# Surrogate-model predictions for real and hypothetical materials

Crystal & Symmetry & System & Method & Remark & Result \\
\hline
Rh2SmB2C(103) slab & I4/mmm, No. 139 & - & ML-r2SCAN & - & vacuum work function 3.97 eV \\
TlBiS$_{2}$(0001)/ZnO(11$\bar{2}$0) interface, coincidence cell 3 & - & - & ML-r2SCAN+rVV10 with HSE06 band edges & - & barrier height for holes going from TlBiS$_{2}$ to ZnO 2.01 eV \\
Cu$_{3}$PSe$_{4}$ & I$\bar{4}$2m & $\mathrm{C_{Se}}$, under the most favorable growth conditions for the defect & ML-r2SCAN with HSE06 band edges & further charges may be stable & defect formation enthalpy with the Fermi energy at midgap 3.12 eV \\
GaIr$_{2}$CaSi & I4mm & - & ML-r2SCAN & - & K$_{0}$ 131 GPa \\
GaAu$_{4}$Cu$_{3}$ & I4/mmm & neutral $\mathrm{Vac_{Cu}}$, Cu-rich regime & ML-r2SCAN & - & formation enthalpy 0.24 eV \\
Bi$_{2}$Ga$_{4}$Sr$_{3}$ & C2/m & - & ML-r2SCAN & - & K$_{0}$ 40.4 GPa \\
Ba2GaSn6 & Fm-3m & Sn and Ga on each other's sites, charge: 0 & ML-r2SCAN & - & site-exchange energy for two neighboring atoms 0.21 eV \\
ThSrP$_{2}$Se$_{8}$ & P4$_{2}$/mbc & - & ML-r2SCAN+rVV10 & - & rigidity modulus 14.8 GPa \\
Ca2YErIBrO4 & R3m & - & ML-r2SCAN & - & effective mass of electrons 0.62 m_e \\
AuLi$_{6}$ & Cmcm & - & ML-r2SCAN & - & predicted VBM–CBM gap 0.00 eV \\
Al0.5625Ga0.4375As0.875Sb0.125/In0.625Ga0.375As on InP(001) & - & - & ML-HSE06 + SOC & this method failed a lab check & barrier height for electrons going from Al$_{0.5625}$Ga$_{0.4375}$As$_{0.875}$Sb$_{0.125}$ to In$_{0.625}$Ga$_{0.375}$As -0.84 eV \\
PdGeSe & Pca2$_{1}$ & - & ML-r2SCAN & - & ε$_{inf}$ 26.3 \\
MnSn(AsO4)2 & P21/m & (010) surface & ML-r2SCAN+U & - & surface energy per unit area 0.58 J/m^2 \\
Au$_{4}$Ba$_{3}$As$_{4}$ & C2/m & - & ML-r2SCAN+rVV10 & - & free-carrier plasma frequency 1.82 eV \\
InTl$_{3}$TeSe$_{3}$ & Cm & - & ML-r2SCAN+rVV10 & - & effective mass of electrons 0.35 m_e \\
C6H9Cl3N2O5Sn & P-1 & - & ML-r2SCAN and r2SCAN+rVV10 & - & total (electronic + ionic) dielectric constant 4.76 \\
Re$_{2}$Ti$_{2}$K$_{6}$O$_{11}$ & P$\bar{1}$ & - & ML-r2SCANh & - & predicted VBM–CBM gap 2.20 eV \\
Sb$_{5}$Ge$_{2}$ & R$\bar{3}$m & - & ML-r2SCAN & - & rigidity modulus 24.2 GPa \\
Cs5Nd3Y2Mn5S15 & P-1 & (101) surface, from the bulk band edges & ML-HSE06 & 4f levels left out & ionization potential (IP) 4.76 eV \\
LaBa$_{3}$Sb$_{2}$F$_{15}$ & P2$_{1}$ & - & ML-r2SCAN & - & effective mass of electrons 4.9 m_e \\
NbPd$_{3}$(001) on TaON(100) & - & - & ML-r2SCAN+rVV10 & this method failed a lab check & interfacial work of separation 2.84 J/m^2 \\
CrAlPtO$_{6}$(110) surface & P4$_{2}$nm & - & ML-r2SCAN & - & vacuum work function 6.84 eV \\
InHgNaP$_{2}$ & P2/m & - & ML-r2SCAN+rVV10 & - & E$_{form}$ -0.28 eV atom⁻¹ \\
ZrSr$_{2}$OSe$_{3}$ & Immm & - & ML-r2SCAN+rVV10 & - & rigidity modulus 34.8 GPa \\
Ti$_{2}$CaSrO$_{6}$(101) surface & Cmcm & - & ML-r2SCAN+rVV10 & - & ionization potential (IP) 6.33 eV \\
In0.125Ga0.875P/In0.25Al0.6875Ga0.0625As on InP(001) & - & - & ML-HSE06 + SOC & this method failed a lab check & barrier height for electrons going from In$_{0.125}$Ga$_{0.875}$P to In$_{0.25}$Al$_{0.6875}$Ga$_{0.0625}$As 0.36 eV \\
Sr$_{0.5}$Pb$_{0.5}$HfO$_{3}$–Ba$_{0.5}$Sr$_{0.5}$HfO$_{3}$ heterointerface on a (001) PbHfO$_{3}$ substrate & - & - & an ML model of a dielectric-dependent hybrid + SOC & this method failed a lab check & barrier height for electrons going from Sr$_{0.5}$Pb$_{0.5}$HfO$_{3}$ to Ba$_{0.5}$Sr$_{0.5}$HfO$_{3}$ 0.54 eV \\
CrB$_{2}$/BAs(110) interface & - & - & ML-r2SCAN with HSE06 band edges & this method failed a lab check & n-type Schottky barrier height 1.34 eV \\
Cmcm TaB(001) on I-42d ZnSiAs2(110) & - & - & ML-r2SCAN+rVV10 & this method failed a lab check & interfacial work of separation 2.44 J/m^2 \\
SnCdP$_{2}$ & I$\bar{4}$2d & $\mathrm{P_{Sn}}$ & ML-HSE06 & further charges may be stable & (+1/0) donor level above the valence band 1.22 eV \\
LaKTe$_{2}$ & R$\bar{3}$m & $\mathrm{Eu_{La}}$, under the most favorable growth conditions for the defect & ML-r2SCAN+rVV10 with HSE06 band edges & further charges may be stable & defect formation enthalpy with the Fermi energy at midgap 0.18 eV \\
P-3m1 Ta2C(10-10) on Pnma Ca3SiO(001) & - & - & ML-r2SCAN+rVV10 with HSE06 band edges & this method failed a lab check & n-type Schottky barrier height 0.68 eV \\